# Surrogate-model predictions for possibly hypothetical materials (not first-principles results)

With ML-r²SCANh, we obtain for HgZnS₂ (Cm) an optical permittivity ε_opt of 6.44.

With ML-HSE06, on the structure from r²SCAN+rVV10, we obtain for Zn₂HgS₃ (Fdd2) a high-frequency dielectric constant (HSE06) of 5.93.

Calculations on C8H9NO9Zn (P-1) with ML-PBEsol+U yield an optical permittivity ε_opt of 2.98.

With ML-r²SCAN+U and HSE06, we obtain for Ba₂ScInO₅ (P1) an optical permittivity ε_opt of 3.89.